These calculated values have been blurred a little, so none is exact.

The predicted electron barrier from the lower sheet into the upper for monolayer InSe stacked on monolayer WSeS, using approximate r2SCAN+rVV10 with HSE06 band edges, is -0.13 eV.
The approximate r2SCAN+rVV10 with HSE06 band edges prediction for the electron barrier from the lower sheet into the upper of PbBi2Te4 on Bi2Te2S is -0.05 eV.
The predicted electron barrier from the lower sheet into the upper for SnSe2 on MoSe2, using approximate r2SCAN+rVV10 with HSE06 band edges, is about -1.3 eV.
In approximate r2SCAN+rVV10 with HSE06 band edges, the electron barrier from the lower sheet into the upper associated with CdPSe3 on In2Se3-tet is about 0.08 eV.
System: monolayer SnSb2Te4 stacked on monolayer Bi2Se3 (remark: unreliable, as it has next to no gap); functional: approximate r2SCAN+rVV10 with HSE06 band edges; electron barrier from the lower sheet into the upper: 0.74 eV.
